Sb(0001)/lithiophosphate-structured Li3PO4(010) by ML-r²SCAN+rVV10 with HSE06 band edges => Φ_Bn 5.0 eV